Estimated by a model fitted to DFT

- Ir(111) in contact with Hf-terminated HfB2(0001) (aluminium diboride structure): ML-predicted r²SCAN+rVV10 (remark: this method has passed no lab check, and failed one on pairs that react) separation work 6.21 J/m²
- orthorhombic Hf3AlN(010)/hexagonal Hf3Al3C5(0001): ML-predicted r²SCAN+rVV10 ideal work of separation (W_sep) 3.55 J/m²